Estimated by a model fitted to DFT

| Crystal | Space group | System | Functional | Energy lowering upon pairing, v_Ga(-3) + Mn_i(+1) → v_Ga–Mn_i(-2) [eV] |
|---|---|---|---|---|
| wurtzite GaN | P63mc | vacancy of Ga next to interstitial Mn | estimated HSE06 | 4.18 |